Rough figures, taken from calculations and perturbed at random

β-Ga2O3, complex of Ca in place of one Ga atom and Mg on the Ga site
functional: approximate HSE06
fixed-charge binding energy for Ca_Ga(0) + Mg_Ga(0) → Ca_Ga–Mg_Ga(0): 0.25 eV

4H-carborundum, B substitutional on C next to a vanadium substitutional on Si
functional: approximate HSE06
binding energy of the complex (B_C⁻¹ + vanadium_Si⁺¹ ⇌ (B_C-vanadium_Si)⁰, positive if bound): 0.5 eV

wurtzite AlN, Y at a site normally held by Al in the first coordination shell of the Be-on-Al substitution
functional: approximate HSE06
remark: the host may rearrange around Be_Al–Y_Al(+1)
binding energy of the pair in charge state +1: 0.15 eV

α-Al2O3 (space group R-3c), complex of Ti at a site normally held by Al and Zn substituting for Al at nearest-neighbour separation
functional: approximate HSE06
binding energy for Ti_Al(+1) + Zn_Al(0) → Ti_Al–Zn_Al(+1): 0.08 eV